Learned estimates of DFT results for materials that may not exist (not simulated directly).

We ran ML-DFT (r2SCAN) on Ra7Si14Sn2Pd33 [P21/c] and found that its rms Fermi velocity is 3.16 ×10⁵ m/s.

When Sr8ClP4 [C2/m] is calculated with ML-r²SCAN+rVV10, the rms Fermi velocity is 2.27 ×10⁵ m/s.

When Mn17Be4Ga38Ni8 [Amm2, #38] is calculated with ML-DFT (r2SCAN), the rms Fermi velocity is 3.73 ×10⁵ m/s.

When Ta5WCrC5 [Cm, #8] is calculated with ML-DFT (r2SCAN), the rms Fermi velocity is 3.66 ×10⁵ m/s.

When AcRh4O8 [R-3m, #166] is calculated with ML-DFT (r2SCAN), the rms Fermi velocity is 1.03 ×10⁵ m/s.

When Cr3C2 [R-3c] is calculated with ML-DFT (r2SCAN), the rms Fermi velocity is 1.76 ×10⁵ m/s.

We ran ML-DFT (r2SCAN) on Li2Pr2Mn4V6Si9 [Cmcm] and found that its rms Fermi velocity is 1.72 ×10⁵ m/s.

When Ta6Mo3Fe3C2 [Imm2, #44] is calculated with ML-DFT (r2SCAN), the rms Fermi velocity is 2.18 ×10⁵ m/s.